Neural-network predictions (not first-principles results)

formula & functional & density [g/cm³] \\
\hline
a-Ga$_{23}$Si$_{24}$S$_{53}$ & an ML model of a learned potential & 2.6 \\
a-Ge$_{27}$Te$_{16}$Se$_{57}$ & an ML model of a learned potential & 4.2 \\
a-Ga$_{0.95}$Ti$_{0.05}$O$_{0.827}$N$_{0.465}$ & an ML model of a learned potential & 4.4 \\
amorphous Sb75La25 oxynitride with 14% N & an ML model of a learned potential & 5.3 \\
a-Ge$_{31}$Te$_{50}$Se$_{7}$S$_{12}$ & an ML model of a learned potential & 4.8 \\
a-Ge$_{4}$Te$_{83}$Se$_{13}$ & an ML model of a learned potential & 5.6 \\
amorphous Sb32Se47Si21 & an ML model of a learned potential & 4.3 \\
a-Ga$_{14}$Ge$_{48}$Se$_{38}$ & an ML model of a learned potential & 4.8 \\
amorphous Sb30Se70 & an ML model of a learned potential & 5.1 \\
a-(Ga$_{2}$O$_{3}$)$_{0.51}$(Al$_{2}$O$_{3}$)$_{0.36}$(La$_{2}$O$_{3}$)$_{0.13}$ & an ML model of a learned potential & 4.2 \\
a-(Al$_{2}$O$_{3}$)$_{0.417}$(Y$_{2}$O$_{3}$)$_{0.306}$(Ta$_{2}$O$_{5}$)$_{0.13}$(SiO$_{2}$)$_{0.148}$ & an ML model of a learned potential & 4.6 \\
a-Al$_{0.49}$Si$_{0.48}$Ti$_{0.03}$O$_{1.149}$N$_{0.404}$ & an ML model of a learned potential & 2.8 \\
a-Ge$_{12}$Si$_{52}$Sb$_{7}$S$_{29}$ & an ML model of a learned potential & 3.2 \\
a-Ge$_{33}$As$_{20}$Se$_{47}$ & an ML model of a learned potential & 4.5 \\
a-As$_{39}$Se$_{61}$ & an ML model of a learned potential & 4.2 \\
amorphous As65Ti35 oxide & an ML model of a learned potential & 3.8 \\
amorphous Si61Sr39 oxynitride with 23% N & an ML model of a learned potential & 3.4 \\
a-(SiO$_{2}$)$_{0.698}$(SrO)$_{0.198}$(Al$_{2}$O$_{3}$)$_{0.042}$(TiO$_{2}$)$_{0.062}$ & an ML model of a learned potential & 2.7 \\
a-Ge$_{13}$Te$_{75}$Se$_{12}$ & an ML model of a learned potential & 5.3 \\
a-Si$_{0.68}$Mg$_{0.28}$Ti$_{0.04}$O$_{0.989}$N$_{0.487}$ & an ML model of a learned potential & 2.7 \\
a-(SiO$_{2}$)$_{0.693}$(Ta$_{2}$O$_{5}$)$_{0.209}$(Sc$_{2}$O$_{3}$)$_{0.098}$ & an ML model of a learned potential & 4.0 \\
amorphous Mg55Al36Ti9 oxide & an ML model of a learned potential & 3.0 \\
amorphous Ta52As48 oxide & an ML model of a learned potential & 5.2 \\
a-Ge$_{7}$As$_{16}$S$_{77}$ & an ML model of a learned potential & 2.4 \\